Machine-learning estimates, not calculations

orthorhombic Ta₅B₆(010) on monoclinic Y₂Si₂O₇(110) by ML-predicted r²SCAN+rVV10 (remark: this method failed a lab check: work of separation) → ideal work of separation (W_sep) 1.49 J/m^2